# Properties predicted by machine learning for materials that may not exist

Compound & Symmetry & Case & Theory & Remark & mid-gap defect formation energy in the most favourable chemical-potential limit [eV] \\
\hline
Sn2ZnMgAs4 & #82 & Sb_Sn & an ML model of the study of a defect (r2SCAN+rVV10, against HSE06's band edges) & further charges may be stable & 0.6 \\
Si3N4 & P31c & Mn on Si's site & an ML model of the study of a defect (r2SCAN, against HSE06's band edges, with one trapped carrier's self-interaction removed) & further charges may be stable & 1.7 \\